a-Si0.69Al0.26Zr0.05Ox; ML-r2SCAN+rVV10 (remark: a learned potential made the glass); formation energy -3.03 eV/atom
a-B-Si-Mg-O-N (cation ratio B:Si:Mg = 57:23:20, N/(N+O) = 0.05); ML-r2SCAN+rVV10 (remark: a learned potential made the glass); formation energy -2.61 eV/atom